Approximate values from a learned model for materials that may not exist (not calculations).

We ran ML-HSE06 hybrid DFT on CaAgSnTaO6 (space group R3) (remark: without LO-TO splitting) and found that its top optical phonon is 835 cm⁻¹.
When Al2InSi2Se2S4 (space group R-3m) is calculated with ML-r²SCAN+rVV10 (remark: without LO-TO splitting), the top optical phonon is 573 cm⁻¹.
We ran ML-r²SCAN+rVV10 on Ba2Cu2SiTe6Pt3 (space group P212121) (remark: without LO-TO splitting) and found that its top optical phonon is 370 cm⁻¹.
When ZnF2 (space group P-1) is calculated with ML-r²SCAN+U (remark: without LO-TO splitting), the top optical phonon is 513 cm⁻¹.
When CaMg(AsO4)(OH) (space group P212121) is calculated with ML-r2SCAN meta-GGA (remark: without LO-TO splitting), the top optical phonon is 3422 cm⁻¹.
When Li3P (lithium phosphide) (space group P63/mmc) is calculated with ML-r2SCAN meta-GGA (remark: without LO-TO splitting), the top optical phonon is 485 cm⁻¹.
When KHf2SbS6 (space group C2/m) is calculated with ML-r²SCAN+rVV10 (remark: without LO-TO splitting), the top optical phonon is 336 cm⁻¹.
When SrZrSi3O9 (space group P-6c2) is calculated with ML-r2SCAN meta-GGA (remark: without LO-TO splitting), the top optical phonon is 1128 cm⁻¹.